# Output of a DFT surrogate for real and hypothetical materials (not simulated directly)

When Na2Co2MnO6 (No. 12) is calculated with ML-r2SCAN+U, the energy of the next same-spin conduction band above the lowest conduction band is 0.10 eV.
We ran ML-r2SCAN+U on YGdCoWO6 (No. 4) and found that its energy of the next same-spin conduction band above the lowest conduction band is 0.01 eV.
When Li7Ni5O12 (No. 5) is calculated with ML-r2SCAN+U, the energy of the next same-spin conduction band above the lowest conduction band is 0.06 eV.
When CrV3(AsO4)6 (No. 1) is calculated with ML-r2SCAN+U, the energy of the next same-spin conduction band above the lowest conduction band is 0.04 eV.
When LiFeGeO4 (Pc) is calculated with ML-r2SCAN+U, the energy of the next same-spin conduction band above the lowest conduction band is 0.00 eV.
When ZrVO3 (No. 161) is calculated with ML-r2SCAN+U+rVV10, the energy of the next same-spin conduction band above the lowest conduction band is 0.04 eV.
We ran ML-r2SCAN on Na2CeCu2Se4 (No. 12) and found that its energy of the next same-spin conduction band above the lowest conduction band is 0.00 eV.
We ran ML-r2SCAN on Gd2STeO8 (No. 65) and found that its energy of the next same-spin conduction band above the lowest conduction band is 0.39 eV.
We ran ML-r2SCAN+U on Sr2CrSnO6 (I4/mmm) and found that its energy of the next same-spin conduction band above the lowest conduction band is 1.39 eV.
We ran ML-r2SCAN+rVV10 on C20H22CuN4O8 (P-1) and found that its energy of the next same-spin conduction band above the lowest conduction band is 0.59 eV.
When Ca4FeMoO8 (No. 160) is calculated with ML-r2SCAN+U, the energy of the next same-spin conduction band above the lowest conduction band is 0.04 eV.
We ran ML-r2SCAN+U on Mg11Ni24SnO36 (No. 65) and found that its energy of the next same-spin conduction band above the lowest conduction band is 0.12 eV.
When Ba5Co4BrO14 (No. 4) is calculated with ML-r2SCAN+U, the energy of the next same-spin conduction band above the lowest conduction band is 0.01 eV.
We ran ML-r2SCAN+U+rVV10 on LiNi3Cl8 (Cm) and found that its energy of the next same-spin conduction band above the lowest conduction band is 1.10 eV.
When Zn2V4O9 (No. 2) is calculated with ML-r2SCAN, the energy of the next same-spin conduction band above the lowest conduction band is 0.03 eV.
We ran ML-r2SCAN+U on WMnCr2O6 (No. 146) and found that its energy of the next same-spin conduction band above the lowest conduction band is 0.07 eV.